Estimated by a model fitted to DFT

estimated HSE06 run on diamond-cubic Ge (Fd-3m), Ag_Ge-In_Ge complex finished: binding energy, neutral complex from neutral partners = 0.79 eV
ML-predicted HSE06 run on β-Ga2O3, Zr_Ga-Fe_i pair finished: fixed-charge binding energy (q = +2) = -0.47 eV
ML-estimated HSE06 run on InGaZnO4 (P2/m), N_O-Si_O complex, an ordered alloy finished: pair binding energy (N_O(0) + Si_O(+3) → N_O–Si_O(+3)) = 2.89 eV
estimated HSE06 run on monoclinic HfO2, Al at a site normally held by Hf and Be on the Hf sublattice side by side finished: binding energy (positive if they attract) (Al_Hf(0) + Be_Hf(+1) → Al_Hf–Be_Hf(+1)) = 1.39 eV
ML-predicted HSE06 run on α-quartz SiO2, vacancy of Si next to interstitial F finished: binding energy with the Fermi level at the valence band's top = 2.89 eV
estimated HSE06 run on 3C-SiC, N replacing a Si atom paired with a H interstitial finished: complex binding energy with E_F at mid-gap = 0.82 eV
ML-estimated HSE06 run on monoclinic ZrO2, Cl-on-O substitution directly beside Zn substituting for Zr finished: pair binding energy (Cl_O(+1) + Zn_Zr(-2) → Cl_O–Zn_Zr(-1)) = 1.81 eV
ML-HSE06 run on wurtzite GaN, K-on-Ga substitution adjacent to the W_Ga substitutional defect finished: binding energy (positive if they attract) (K_Ga(-1) + W_Ga(+3) → K_Ga–W_Ga(+2)) = 1.85 eV